ML-r²SCAN gives CsSb(PO4)2 (P-3) a mean electron mass of 1.20 electron masses.
ML-r2SCAN+U gives NaAlTi3O8 (Cm) a mean electron mass of 3.6 electron masses.
ML-r²SCAN gives Li5SiSb3 (Cc) a mean electron mass of 0.49 electron masses.
ML-r2SCAN+rVV10 predicts that Sr3SnI2 (Fddd) has a mean electron mass of 0.38 electron masses.